Surrogate-model predictions

Within surrogate r2SCAN+rVV10, WSi<sub>2</sub>(001) (I4/mmm) on a HgF<sub>2</sub>(100) (Fm-3m) substrate (remark: this method failed a lab check: work of separation) is found to have a separation work of 3.49 J/m2. Within surrogate r2SCAN+rVV10, Nb<sub>2</sub>GaC(0001) (P6<sub>3</sub>/mmc) on a CaHI(001) (P4/nmm) substrate (remark: this method failed a lab check: work of separation) is found to have a separation work of 0.41 J/m2. Within surrogate r2SCAN+rVV10, Pm-3m BaNbO3(100) on F-43m ZnSe(110) (remark: this method failed a lab check: work of separation) is found to have a separation work of 0.79 J/m2. P2/c MgWO4(010) on I-42d CdSiAs2(110) was studied in surrogate r2SCAN+rVV10, where its separation work equals 0.24 J/m2. Ba(110) on a Ta<sub>2</sub>C(01−12) substrate was studied in surrogate r2SCAN+rVV10 (remark: this method has passed no lab check, and failed one on pairs that react), where its ideal work of separation (W<sub>sep</sub>) equals 1.76 J/m2. BaPd(010) (Cmcm) on a Cs<sub>2</sub>ZrCl<sub>6</sub>(100) (Fm-3m) substrate was studied in surrogate r2SCAN+rVV10 (remark: this method failed a lab check: work of separation), where its separation work equals 0.24 J/m2. Within surrogate r2SCAN+rVV10, Tm(10-10) (P6<sub>3</sub>/mmc) on a BaHI(001) (P4/nmm) substrate (remark: this method failed a lab check: work of separation) is found to have a separation work of 0.61 J/m2. Within surrogate r2SCAN+rVV10, SmRh(110) (Pm-3m) on a Fe(110) (Im-3m) substrate is found to have a separation work of 3.37 J/m2. Ti<sub>3</sub>InN(100) (Pm-3m) on a BiInO<sub>3</sub>(110) (Pna2<sub>1</sub>) substrate was studied in surrogate r2SCAN+rVV10 (remark: this method failed a lab check: work of separation), where its separation work equals 2.33 J/m2. Within surrogate r2SCAN+rVV10, SrMg(100) (Pm-3m) on a Nb<sub>2</sub>B<sub>3</sub>(010) (Cmcm) substrate is found to have a separation work of 2.39 J/m2. Within surrogate r2SCAN+rVV10, Pr<sub>2</sub>O<sub>2</sub>Te(103) (I4/mmm) on a CdZnTe<sub>2</sub>(112) (P-4m2) [zincblende (110)] substrate is found to have a separation work of 0.57 J/m2. P-3m1 MgBr2(0001) on Fm-3m BaF2(111) was studied in surrogate r2SCAN+rVV10, where its separation work equals 0.21 J/m2. Within surrogate r2SCAN+rVV10, Ca(111) on a Ni<sub>2</sub>Si(210) substrate (remark: this method has passed no lab check, and failed one on pairs that react) is found to have an ideal work of separation (W<sub>sep</sub>) of 2.41 J/m2. Within surrogate r2SCAN+rVV10, P-31m Ta2N(10-10) on Pm-3m Fe4N(110) is found to have a separation work of 4.2 J/m2. PrCd(111) (Pm-3m) on a Mo<sub>5</sub>Ge<sub>3</sub>(101) (I4/mcm) substrate was studied in surrogate r2SCAN+rVV10, where its separation work equals 3.03 J/m2. Within surrogate r2SCAN+rVV10, TiSb<sub>2</sub>(110) (I4/mcm) on an Ag(100) (Fm-3m) substrate is found to have a separation work of 1.71 J/m2. Within surrogate r2SCAN+rVV10, Pm-3m VRh3(111) on Pnma GeS(100) (remark: this method failed a lab check: work of separation) is found to have a separation work of 1.84 J/m2. Ni<sub>2</sub>Si(001) (Pnma) on a SrF<sub>2</sub>(110) (Fm-3m) substrate was studied in surrogate r2SCAN+rVV10 (remark: this method failed a lab check: work of separation), where its separation work equals 0.72 J/m2. Within surrogate r2SCAN+rVV10, In<sub>2</sub>Ge<sub>2</sub>O<sub>7</sub>(110) (C2/m) on a SrZnO<sub>2</sub>(100) (Pnma) substrate is found to have a separation work of 1.21 J/m2. TaS<sub>3</sub>(10-2) (P2<sub>1</sub>/m) on a ScAlN<sub>2</sub>(010) (Pmc2<sub>1</sub>) [wurtzite (10-10)] substrate was studied in surrogate r2SCAN+rVV10 (remark: this method failed a lab check: work of separation), where its separation work equals 1.3 J/m2. LiF(100) (Fm-3m) on a SrS(100) (Fm-3m) substrate was studied in surrogate r2SCAN+rVV10, where its separation work equals 0.39 J/m2. Within surrogate r2SCAN+rVV10, Au(001) on an AlF<sub>3</sub>(11−20) substrate (remark: this method failed a lab check: a work of adhesion's change between two substrates) is found to have an ideal work of separation (W<sub>sep</sub>) of 0.29 J/m2. Within surrogate r2SCAN+rVV10, P6/mmm FeSn(0001) on Fd-3m LaPt2(111) is found to have a separation work of 3.06 J/m2. Within surrogate r2SCAN+rVV10, Au(110) (Fm-3m) on a CuScS<sub>2</sub>(11-20) (P3m1) substrate (remark: this method failed a lab check: work of separation) is found to have a separation work of 1.23 J/m2. HfRu(100) (Pm-3m) on a HoHg(110) (Pm-3m) substrate was studied in surrogate r2SCAN+rVV10, where its separation work equals 3.42 J/m2. Al<sub>2</sub>O<sub>3</sub>(01-12) (R-3c) on an IrF<sub>3</sub>(01-12) (R-3c) substrate was studied in surrogate r2SCAN+rVV10, where its separation work equals 1.91 J/m2. MgAl<sub>2</sub>O<sub>4</sub>(110) (Fd-3m) on a BaTiO<sub>3</sub>(11-20) (R3m) substrate was studied in surrogate r2SCAN+rVV10, where its separation work equals 2.65 J/m2. Within surrogate r2SCAN+rVV10, TiRu(110) (Pm-3m) on a CsAuCl<sub>3</sub>(112) (I4/mmm) substrate (remark: this method failed a lab check: work of separation) is found to have a separation work of 2.48 J/m2. LaPt<sub>2</sub>(110) (Fd-3m) on a PaIr<sub>3</sub>(100) (Pm-3m) substrate was studied in surrogate r2SCAN+rVV10, where its separation work equals 3.71 J/m2. Within surrogate r2SCAN+rVV10, Pm-3m NiAl(110) on P6/mmm ZrB2(0001) is found to have a separation work of 4.19 J/m2. Cu<sub>3</sub>Al(001) (Pmmn) on a RuAl<sub>2</sub>(101) (Fddd) substrate was studied in surrogate r2SCAN+rVV10 (remark: this method failed a lab check: work of separation), where its separation work equals 3.44 J/m2. Within surrogate r2SCAN+rVV10, CoGe(110) (C2/m) on a TiO<sub>2</sub>(112) (I4<sub>1</sub>/amd) substrate (remark: this method failed a lab check: work of separation) is found to have a separation work of 0.89 J/m2.